Approximate values from a learned model for known or invented materials (not calculations):

According to ML-PBEsol, the Hg2GaN (10-12) surface in P63/mmc has a surface energy of 0.39 J/m2. According to ML-r2SCAN+rVV10, the K5MnHfNbO5F6 (110) surface in P-421m has a surface energy of 0.80 J/m2. At the ML-r2SCAN level, the TiSc2 (10-10) surface in P63/mmc shows a surface energy of 1.45 J/m2. According to ML-PBEsol, the EuV5Ag4Sb6 (10-14) surface in R-3m has a surface energy of 0.85 J/m2. At the ML-r2SCAN level, the Zr3Al3C5 (10-12) surface in P63/mmc shows a surface energy of 2.43 J/m2. According to ML-r2SCAN, the Zr21Ge6C6N22 (0001) surface in R-3m has a surface energy of 1.02 J/m2. According to ML-r2SCAN+U+rVV10, the TaNi4SbO9 (102) surface in Pbcn has a surface energy of 1.71 J/m2. According to ML-r2SCAN, the HfPtB2 (101) surface in Pnma has a surface energy of 2.42 J/m2.